| compound | space group | method | lowest plasmon [eV] |
|---|---|---|---|
| In4Rh2PdZn | R-3m | ML-r2SCAN | 12.6 |
| SmGa6 | P4/nbm | ML-r2SCAN | 14.1 |
| Ba2MgZn | P4/mmm | ML-r2SCAN | 8.2 |
| Sc3GaAl2 | P4/mmm | ML-r2SCAN | 14.6 |
| Y2Rh3IrGa4 | P-4m2 | ML-r2SCAN | 14.5 |
| Y4RhMgAu2 | R-3m | ML-r2SCAN | 11.8 |
| LaMnBrGe2 | I-4m2 | ML-r2SCAN | 14.3 |
| ZrMgGaSn | Pmmm | ML-r2SCAN | 14.7 |
| Ti2FeSiPt2Al2 | P-4m2 | ML-r2SCAN | 19.0 |
| Mg4Cu3Al | P4/mmm | ML-r2SCAN | 12.5 |
| CaCuAu5 | P4/mmm | ML-r2SCAN | 10.4 |
| BaHf2Pd9 | R-3m | ML-r2SCAN | 9.0 |